ML-r²SCAN predicts that a (011)-oriented surface of Cs₂Te₂Se [Pnma] has a surface energy of 0.16 J/m2.
ML-r²SCAN predicts that the (102) surface of KLaSi(CN2)4 [P21212] has a surface energy of 0.57 J/m2.
ML-r²SCAN predicts that a (001)-oriented surface of SiSn₄O₁₀ [P1̄] has a surface energy of 1.27 J/m2.
ML-r²SCAN gives a (112)-oriented surface of SrCeS₃ (strontium cerium sulfide) [Pnma] a surface energy of 0.60 J/m2.
ML-r²SCAN gives a (011̄)-oriented surface of C₁₅H₁₈N₂O [P1̄] a surface energy of 0.05 J/m2.
ML-r²SCAN gives a (0001)-oriented surface of TiMn₃Be₃As₄Rh₅ [R3̄m] a surface energy of 1.12 J/m2.
ML-r²SCAN+rVV10 predicts that a (001)-oriented surface of NiRh₂Sb₃ (nickel rhodium antimonide) [P2₁/m] has a surface energy of 1.19 J/m2.
ML-r²SCAN gives a (101)-oriented surface of BaSrCa₂Cu₂Si₄Ge₂ [P4/nmm] a surface energy of 0.83 J/m2.